Machine-learning estimates, not calculations

Crystal	Method	Remark	Work of separation [J/m²]
P6/mmm YSi2(10-11) on Pm-3m TiIr3(100)	ML-estimated r2SCAN+rVV10	-	4.6
Cu(100) (Fm$\bar{3}$m)/NdCd(110) (Pm$\bar{3}$m)	ML-estimated r2SCAN+rVV10	-	2.53
Im-3m Nb(110) on Pnma Cr3C2(001)	ML-estimated r2SCAN+rVV10	-	5.34
BeO(11$\bar{2}$0) (P6$_3$mc)/Te$_2$SO$_7$(010) (Pmn2$_1$)	ML-estimated r2SCAN+rVV10	-	0.28
AlB$_2$(10$\bar{1}$1) (P6/mmm)/CsF(100) (Fm$\bar{3}$m)	ML-estimated r2SCAN+rVV10	this method failed a lab check: work of separation	0.7
PbZrO$_3$(001) (Pbam)/BaZnOS(010) (Cmcm)	ML-estimated r2SCAN+rVV10	-	0.73
Bi(0001) on rock salt-type VN(001)	ML-estimated r2SCAN+rVV10	this method has passed no lab check, and failed one on pairs that react	0.73
NiSi$_2$(111) (Fm$\bar{3}$m)/MgV$_2$O$_6$(001) (C2/m)	ML-estimated r2SCAN+rVV10	this method failed a lab check: work of separation	0.95
PtSn$_2$(111) (Fm$\bar{3}$m)/NaHoS$_2$(0001) (R$\bar{3}$m)	ML-estimated r2SCAN+rVV10	this method failed a lab check: work of separation	0.45
Ti$_3$AlC$_2$(0001) (P6$_3$/mmc)/Al$_2$O$_3$(0001) (R$\bar{3}$c)	ML-estimated r2SCAN+rVV10	this method failed a lab check: work of separation	2.1
P42/mnm CrO2(110) on Cmcm Fe3Al2Si4(010)	ML-estimated r2SCAN+rVV10	-	2.86
NbIr$_3$(111) (Pm$\bar{3}$m)/SnO$_2$(101) (P4$_2$/mnm)	ML-estimated r2SCAN+rVV10	this method failed a lab check: work of separation	3.04
NbIr(101) (P4/mmm)/BaAgSb(0001) (P6$_3$/mmc)	ML-estimated r2SCAN+rVV10	this method failed a lab check: work of separation	0.79
CoAl(110) on W2C(101) (ζ-Fe2N structure)	ML-estimated r2SCAN+rVV10	this method has passed no lab check, and failed one on pairs that react	3.74
P21 HfZrO4(001) [ferroelectric hafnia (100)] on Pnma NdBO3(101)	ML-estimated r2SCAN+rVV10	-	1.65
ZrSe$_3$(101) (P2$_1$/m)/AlNbO$_4$(001) (C2/m)	ML-estimated r2SCAN+rVV10	-	0.31